Rough figures, taken from calculations and perturbed at random.

For a (10-11) grain boundary in Ru with O in hole 1, in a 2-fold cell, the approximate r²SCAN (Ansatz, on a learned potential's structure, mesh ang: 32) segregation energy per point defect is -0.9 eV.
Density functional theory with approximate r2SCAN puts the segregation energy per point defect for a Σ = 11 (113) boundary in iridium whose 2-fold supercell contains one Si interstitial at position 1 and two B interstitials at positions 2 and 3 at about -0.92 eV.
Method: approximate LDA (VASP, on a learned potential's structure, mesh ang: 32); property: segregation energy per point defect; structure: the Cu Σ17(410) GB with interstitial C at site 2 and substitutional C at the large-volume site; value: about -1.18 eV.
Note on a Σ11(332) Mo GB with S inserted interstitially at position 2: segregation energy per point defect with approximate r²SCAN (Ansatz, on a learned potential's structure, coarse mesh) is about -2.39 eV.
At the approximate r2SCAN level, the segregation energy per point defect for the C-doped Ru (101̄2) grain boundary (dopant at interstitial position 2, cell enlarged 2-fold) is -0.81 eV.
The segregation energy per point defect for a Σ17(223) grain boundary in Cu with P at interstitial site 1 and Si at interstitial site 2, according to approximate r²SCAN (Ansatz, relaxing), is about 0.3 eV.
Approximate r²SCAN (Ansatz, on a learned potential's structure, grain ang: 14, mesh ang: 32, relaxed ang: 10) predicts the segregation energy per point defect for a Σ3 (110) twist boundary in molybdenum with interstitial oxygen at position 1 to be -1.72 eV.
With exchange and correlation described by approximate r²SCAN (Ansatz, on a learned potential's structure, mesh ang: 32), the segregation energy per point defect for a Σ27(552) grain boundary in W, second form, with F for its roomy atom is -1.5 eV.
The entry for the Si-doped Co Σ27(115) grain boundary (compact substitutional site) records the approximate r²SCAN (VASP, cutoff ev: 450, mesh ang: 32) segregation energy per point defect as -0.31 eV.
Estimated segregation energy per point defect for the S-doped Mo Σ3(111) GB (substitution at the compact site) (approximate r²SCAN (Ansatz, relaxing)): -2.78 eV.
The table lists the approximate r2SCAN segregation energy per point defect for a Σ9(114) grain boundary in Mo, second form, with its roomy atom taken out and its tight atom taken out as about -3.47 eV.
Density functional theory with approximate r²SCAN (VASP, on a learned potential's structure, mesh ang: 32) puts the segregation energy per point defect for a Σ11(113) grain boundary in Cu with O in hole 1 and O in hole 2, in a 2-fold cell at about -0.7 eV.
What does approximate LDA (VASP, on a learned potential's structure, mesh ang: 32) give for the segregation energy per point defect of the Si-doped Ru (101̄1) GB (interstitial site 2)? about 1.30 eV.
The segregation energy per point defect for the H-decorated Σ3(111) GB in W (interstitial position 1), according to approximate r²SCAN (Ansatz, on a learned potential's structure, coarse mesh), is -1.01 eV.
